Estimates, from a fitted model

ML-estimated band gap [electron volts]:
Sc0.25Bi0.75NbO4 = 3.35
CsAlZnS3 = 4.23
Dy2Ni0.9Ca0.1O4.13 (I4/mmm) = 3.41
Cu3Te2Br2 = 1.06
K2IrPd3S6 = 1.41
Cs1.95Rb0.05Cd3Te4 = 2.44
SrLa2ZnO5 = 4.75
KEuSbSe4 = 1.01
EuGeSe4Ag2 = 1.76
Sr2Os2O7 = 0.22
Sr4RbGe3Te10H = 1.22
Rb2NiTe2 = 1.21
Sr2MgSe6Mo = 1.10
Eu2FeGe2S6O = 2.03
Zn0.98Hg0.02Te = 2.09
Sn0.81W0.19O0.62Se1.38 = 1.42
Cu2MnGeS3.95Se0.05 = 2.23
Li3Y3MnSn3S13 = 1.73
Rb4BiS3Se7 = 1.47
Ba3Li2Ga8SiSe18 = 2.82
BiGaS3 = 1.83
SmDyO3 = 5.21
CaCe2S3.6O0.4 = 2.23
ZnNiRu3O8 = 0.72